Compound & Space group & Method & Mean electron effective mass [electron masses] \\
\hline
WZnF$_{6}$ & R$\bar{3}$ & ML-r2SCAN+U & 23.1 \\